Estimated by a model fitted to DFT

Cr2AlC (0001) grown on AlP (111)A by ML-predicted r²SCAN+rVV10 (remark: this method failed a lab check: work of separation) → work of separation 3.2 J m⁻²
Ti5Si3 (10-10) grown on RbSmSe2 (10-14) by ML-predicted r²SCAN+rVV10 (remark: this method failed a lab check: work of separation) → work of separation 1.67 J m⁻²
FeAl6 (001) grown on CsS (011) by ML-predicted r²SCAN+rVV10 (remark: this method failed a lab check: work of separation) → work of separation 0.92 J m⁻²
AgScO2 (0001) grown on LaScO3 (001) by ML-predicted r²SCAN+rVV10 → work of separation 1.13 J m⁻²